Estimates for ideal, clean interfaces

Gd$_{2}$BiO$_{2}$(101) [I4/mmm] grown on W$_{2}$C(101) [Pbcn] | estimated r²SCAN+rVV10 | work of separation 2.82 J/m²
HoAuSn(110) [F$\bar{4}$3m] grown on BeS(110) [F$\bar{4}$3m] | estimated r²SCAN+rVV10 | work of separation 1.01 J/m²
I4/mmm ZrH2(101) on C2/m CuAl(001) | estimated r²SCAN+rVV10 | work of separation 2.23 J/m²
Pnma PtGe(001) on I4/mmm WSi2(001) | estimated r²SCAN+rVV10 | work of separation 2.61 J/m²
Ir$_{4}$Si$_{5}$(001) [P2$_{1}$/m] grown on PdHg(110) [P4/mmm] | estimated r²SCAN+rVV10 | work of separation 2.41 J/m²
FeNi$_{3}$(111) [Pm$\bar{3}$m] grown on As(0001) [R$\bar{3}$m] | estimated r²SCAN+rVV10 | work of separation 1.86 J/m²
P6/mmm MgB2(10-10) on P-3m1 HfTe2(0001) | estimated r²SCAN+rVV10 | work of separation 0.96 J/m²
P21/c MoO2(10-1) on P63/mmc Dy(10-10) | estimated r²SCAN+rVV10 | work of separation 3.82 J/m²
AgIn$_{5}$Se$_{8}$(001) [P$\bar{4}$2m] grown on Ba$_{2}$SnO$_{4}$(001) [I4/mmm] | estimated r²SCAN+rVV10 | work of separation 0.49 J/m²
Zn(0001) [P6$_{3}$/mmc] grown on WC(10$\bar{1}$1) [P$\bar{6}$m2] | estimated r²SCAN+rVV10 | work of separation 2.7 J/m²
Fm-3m PbS(100) on R-3m RbErS2(0001) | estimated r²SCAN+rVV10 | work of separation 0.22 J/m²
Ta$_{4}$AlC$_{3}$(0001) [P6$_{3}$/mmc] grown on MgO$_{2}$H$_{2}$(0001) [P$\bar{3}$m1] | estimated r²SCAN+rVV10 (remark: this method failed a lab check: work of separation) | work of separation 0.63 J/m²
Fe$_{3}$Al(100) [Fm$\bar{3}$m] grown on Co$_{2}$MnAl(111) [Fm$\bar{3}$m] | estimated r²SCAN+rVV10 | work of separation 5.22 J/m²
P42/mnm RuO2(100) on R-3m Y2C(0001) | estimated r²SCAN+rVV10 | work of separation 4.47 J/m²
Fd-3m LaRh2(111) on I4/mcm V5Si3(110) | estimated r²SCAN+rVV10 | work of separation 3.16 J/m²
Cu$_{6}$Sn$_{5}$(001) [C2/c] grown on W$_{2}$B(101) [I4/mcm] | estimated r²SCAN+rVV10 | work of separation 3.44 J/m²